None of the values below was calculated or measured; each is a machine-learned estimate of what the named method would yield. Some random noise has been added.

For reference, the ML-predicted r2SCAN best-site segregation energy (interface minus semiconductor interior) for C on a host lattice site at the interface that Si(001) forms with HfGe (remark: an idealized interface) is about -0.80 eV.
Going by ML-predicted HSE06, the neutral-pair binding energy for GeO2 (P42/mnm) with a single Co interstitial sitting right next to a single C atom replacing O should be about 3.79 eV.
For a dopant-vacancy complex of composition Sn2BiV in silicon, the total binding energy (neutral cluster relative to all its separate neutral parts, positive if bound) expected from ML-predicted HSE06 is 3.56 eV.
We report the ML-predicted r2SCAN segregation energy (negative when the best interface site is more stable than a site inside the semiconductor) for the ZrW2/Si(110) interface with S on a host lattice site (remark: an idealized interface) as -3.0 eV.
In ML-predicted r2SCAN+rVV10, the relaxed work of separation (impurity left on the energetically preferred surface) associated with a film of Ga(010) on BeO(11-20) (wurtzite structure) with H at a coverage of 1.50 ML at the interface (remark: this method failed a lab check: a work of adhesion's change between two substrates) is 0.2 J/m².
Checked the ML-predicted HSE06 pair binding energy for Hf occupying one Si site and Ag at an interstitial site side by side in Si (Fd-3m) (remark: all defects neutral) and got about 1.9 eV.
For a single Ti interstitial at the interface that Si(111) forms with TiPt3 (relaxed from COD 1539263) (remark: an idealized interface), the interface segregation energy (referenced to the dopant inside the semiconductor, negative if the best interface site attracts it) expected from ML-predicted r2SCAN is -1.8 eV.
In ML-predicted HSE06, the defect-pair binding energy associated with one Re atom in place of a host Ge atom with O substituting for Ge as its nearest neighbour in germanium (remark: all defects neutral) is about 2.39 eV.
The ML-predicted HSE06 data give the total complex binding energy (summed formation energies of the neutral constituents minus that of the neutral cluster) for a vacancy whose nearest neighbours include one Te and three Bi in Si as 8.35 eV.
The table lists the ML-predicted r2SCAN+rVV10 work of adhesion (energy per area to part the interface into relaxed surfaces, leaving the impurity where the energy is lower) for Ir(111) bonded to wurtzite-type GaN(10-10) with P impurities at 1.4e15 cm⁻² in between (remark: this method failed its lab check) as 1.51 J/m2.
The ML-predicted r2SCAN number for the minimum segregation energy (interface minus semiconductor interior, at the most favourable site) of C substituting for Si at the SiGe(110) face beneath a layer of Pt2Si (ThH2 type) (remark: an idealized interface) is about 0.47 eV.
Here the defect-pair binding energy (all species neutral, positive for attraction) for the first-neighbour pair formed by substitutional B on the Si site and the Se_Ge substitutional defect in SiGe, ordered as zinc blende (the real alloy is random) is given by ML-predicted HSE06 as about 1.90 eV.
ML-predicted r2SCAN puts the film-substrate work of separation (including relaxation, with the impurity remaining on the surface where it is more stable) for rhombohedral perovskite-type LaAlO3(11-20) covered first with a sheet density of 1.4e15 H atoms per cm² and then with W(110) (remark: not checked against measurements) at about 0.7 J/m².
